Estimated by a model fitted to DFT

LiGa (111)/Co₂MnSi (110) interface | surrogate r2SCAN+rVV10 | W_sep: 1.9 J m-2
ZnSe₂ (100)/CaMoO₄ (101) interface | surrogate r2SCAN+rVV10 | W_sep: 0.3 J m-2
HfSiO₄ (100) covered by Tl (0001) | surrogate r2SCAN+rVV10 (remark: this method failed a lab check: a work of adhesion's change between two substrates) | W_sep: 0.5 J m-2
Ta₂O₅ (110) covered by TiAl (101) | surrogate r2SCAN+rVV10 (remark: this method failed a lab check: a work of adhesion's change between two substrates) | W_sep: 1.6 J m-2
Tl (101̄0)/TbPO₄ (110) interface | surrogate r2SCAN+rVV10 (remark: this method failed a lab check: work of separation) | W_sep: 0.4 J m-2
Pm-3m LaPb3(110) on Pm-3m FeRh(110) | surrogate r2SCAN+rVV10 | W_sep: 2 J m-2
TbTe (100)/LuIr₂ (111) interface | surrogate r2SCAN+rVV10 | W_sep: 2.3 J m-2
Pm-3m VIr3(100) on P63mc ZnO(11-20) | surrogate r2SCAN+rVV10 (remark: this method failed a lab check: work of separation) | W_sep: 3.2 J m-2
R-3m Bi(0001) on C2/c LaNbO4(010) | surrogate r2SCAN+rVV10 (remark: this method failed a lab check: work of separation) | W_sep: 0.4 J m-2
P63/mmc V2AlC(0001) on I4/mmm NbGa3(101) | surrogate r2SCAN+rVV10 | W_sep: 4.3 J m-2
LiF (001) covered by K (110) | surrogate r2SCAN+rVV10 (remark: this method failed a lab check: a work of adhesion's change between two substrates) | W_sep: 0.2 J m-2
SrMg (110)/SiO₂ (100) (P4₁2₁2) interface | surrogate r2SCAN+rVV10 (remark: this method failed a lab check: work of separation) | W_sep: 2.8 J m-2
I222 Ag2BaSnSe4(010) on P63mc CdSe(10-10) | surrogate r2SCAN+rVV10 | W_sep: 0.4 J m-2
Re (101̄1)/Zr₃O (101̄1) interface | surrogate r2SCAN+rVV10 | W_sep: 4.2 J m-2
NiAl (110)/SnO₂ (100) interface | surrogate r2SCAN+rVV10 (remark: this method failed a lab check: work of separation) | W_sep: 2.3 J m-2
Sb (0001)/Ba₂PbO₄ (001) interface | surrogate r2SCAN+rVV10 (remark: this method failed a lab check: work of separation) | W_sep: 0.5 J m-2